Task: estimate the ML-r²SCAN+rVV10 result for Fr5Lu5Cu5Te6S9 (Amm2).
Answer: bulk elastic modulus 34 GPa

Q: What does ML-r2SCAN give for ScAlTe6Ir4W (P-1)?
A: The bulk elastic modulus is 85 GPa.

Task: estimate the ML-r2SCAN result for Ni12Ga7GeSi4 (Pm).
Answer: bulk elastic modulus 164 GPa

Q: What does ML-r2SCAN give for YScZnGa (F-43m)?
A: The bulk elastic modulus is 75 GPa.